| crystal | symmetry | theory | energy of formation [eV/atom] |
|---|---|---|---|
| FeBSe3 | No. 2 | ML-r2SCAN+rVV10 | -0.23 |
| Ba8SrAu6 | No. 148 | ML-r2SCAN+rVV10 | -0.62 |
| HgCd3Te4 | P-43m | ML-r2SCAN meta-GGA | -0.47 |
| La4SiCoN | No. 63 | ML-r2SCAN+rVV10 | -0.66 |
| Ba3Y2Zn3InAg5 | No. 10 | ML-r2SCAN meta-GGA | -0.28 |
| ScAg3Sn2 | No. 191 | ML-r2SCAN meta-GGA | -0.07 |
| La6Cu2Si | No. 71 | ML-r2SCAN meta-GGA | -0.22 |
| CsGaHP3O10 | No. 29 | ML-r2SCAN meta-GGA | -2.27 |
| Hf4SiPd2Sb | No. 187 | ML-r2SCAN meta-GGA | -0.65 |
| Hf2Sc4IrS2N3 | No. 146 | ML-r2SCAN meta-GGA | -1.81 |
| KV10S16 | P2/c | ML-r2SCAN meta-GGA | -1.24 |
| Pr3Si2O8F | C2/c | ML-r2SCAN meta-GGA | -3.58 |